However they are worded, all statements below give machine-learned estimates of the named method's results, not calculations or measurements. Some random noise has been added.

What does ML-predicted HSE06 give for the trap binding energy (last interstitial only, all species neutral, positive if trapped) of the Ti_i defect attached to the Be4V cluster in Si-I? 2.43 eV.
In the case of Cd on Si's site next to vanadium on Si's site in diamond cubic Si (Fd-3m), the E_bind (positive = bound) for neutral pair from neutral constituents from ML-predicted HSE06 is 1.5 eV.
Applied to a vacancy whose nearest neighbours include one Al and one Sb in diamond-cubic Ge, ML-predicted HSE06 gives the overall cluster binding energy (all species neutral, positive when more stable than the fully separated parts) as about 2.1 eV.
With exchange and correlation described by ML-predicted HSE06, the interstitial binding energy (relative to the existing neutral cluster and a distant neutral interstitial, positive if bound) for an extra Cl atom between lattice sites trapped by a vacancy decorated with two P on adjacent substitutional sites in diamond-cubic Ge (Fd-3m) is about 2.93 eV.
